{"compound": "glassy Ge71As17Se12", "method": "ML-r2SCAN with HSE06's shift", "remark": "a learned potential made the glass; this method failed a lab check", "estimated optical band gap Eg from the Tauc plot [eV]": 0.42}
{"compound": "glassy In50Te23Se21Fe6", "method": "ML-r2SCAN with HSE06's shift", "remark": "a learned potential made the glass; this method failed a lab check", "estimated optical band gap Eg from the Tauc plot [eV]": 0.65}
{"compound": "glassy Se71Ge15Te14", "method": "ML-r2SCAN with HSE06's shift", "remark": "a learned potential made the glass; this method failed a lab check", "estimated optical band gap Eg from the Tauc plot [eV]": 1.33}
{"compound": "amorphous B58Pb36Lu6 oxide", "method": "ML-r2SCAN with HSE06's shift", "remark": "a learned potential made the glass; this method failed a lab check", "estimated optical band gap Eg from the Tauc plot [eV]": 4.02}
{"compound": "glassy Sn40Ge30In18Se12", "method": "ML-r2SCAN with HSE06's shift", "remark": "a learned potential made the glass; this method failed a lab check", "estimated optical band gap Eg from the Tauc plot [eV]": 0.27}
{"compound": "amorphous In5Te39Ga56", "method": "ML-r2SCAN with HSE06's shift", "remark": "a learned potential made the glass; this method failed a lab check", "estimated optical band gap Eg from the Tauc plot [eV]": 0.78}
{"compound": "amorphous As31Ga11Te13Se45", "method": "ML-r2SCAN with HSE06's shift", "remark": "a learned potential made the glass; this method failed a lab check", "estimated optical band gap Eg from the Tauc plot [eV]": 1.18}
{"compound": "glassy Al2O3-TiO2-HfO2 (27.1 mol% TiO2 and 22.6 mol% HfO2, balance Al2O3)", "method": "ML-r2SCAN with HSE06's shift", "remark": "a learned potential made the glass; this method failed a lab check", "estimated optical band gap Eg from the Tauc plot [eV]": 4.38}
{"compound": "glassy Se45Mg32As23", "method": "ML-r2SCAN with HSE06's shift", "remark": "a learned potential made the glass; this method failed a lab check", "estimated optical band gap Eg from the Tauc plot [eV]": 2.20}
{"compound": "glassy LaOxNy (N/(N+O) = 0.7)", "method": "ML-r2SCAN with HSE06's shift", "remark": "a learned potential made the glass; this method failed a lab check", "estimated optical band gap Eg from the Tauc plot [eV]": 2.48}
{"compound": "glassy Zn51Se36S13", "method": "ML-r2SCAN with HSE06's shift", "remark": "a learned potential made the glass; this method failed a lab check", "estimated optical band gap Eg from the Tauc plot [eV]": 2.19}
{"compound": "glassy Hf0.81Zr0.19OxNy (N/(N+O) = 0.65)", "method": "ML-r2SCAN with HSE06's shift", "remark": "a learned potential made the glass; this method failed a lab check", "estimated optical band gap Eg from the Tauc plot [eV]": 2.92}
{"compound": "amorphous Sb35S35Se30", "method": "ML-r2SCAN with HSE06's shift", "remark": "a learned potential made the glass; this method failed a lab check", "estimated optical band gap Eg from the Tauc plot [eV]": 1.51}
{"compound": "glassy ZrO2-TiO2-Y2O3 (19.6 mol% TiO2 and 8.7 mol% Y2O3, balance ZrO2)", "method": "ML-r2SCAN with HSE06's shift", "remark": "a learned potential made the glass; this method failed a lab check", "estimated optical band gap Eg from the Tauc plot [eV]": 4.48}
{"compound": "glassy SnO2-Ga2O3-WO3 (17.6 mol% Ga2O3 and 16.5 mol% WO3, balance SnO2)", "method": "ML-r2SCAN with HSE06's shift", "remark": "a learned potential made the glass; this method failed a lab check", "estimated optical band gap Eg from the Tauc plot [eV]": 3.26}
{"compound": "amorphous In18Sn14As4Se64", "method": "ML-r2SCAN with HSE06's shift", "remark": "a learned potential made the glass; this method failed a lab check", "estimated optical band gap Eg from the Tauc plot [eV]": 1.10}